# ML estimates for known or invented materials (not calculations)

[ML-r²SCAN+rVV10] Rh(111) contact to ML WSSe (Se side down): unrelaxed work of separation W_sep = 1.23 J/m²
[ML-r2SCAN] stillwellite-type LBGO (space group P31, #144): static k value = 11.8
[ML-r²SCAN+rVV10] Au1 S1 Sr1 Te2 Y1 (space group Cmcm, #63): ΔH_f = -1.53 eV atom⁻¹
[ML-r²SCAN+rVV10 with HSE06 band edges] F-43m BAs(110) with a Fm-3m Au(111) overlayer (remark: this method failed a lab check): E_c − E_F at the interface = 1.34 eV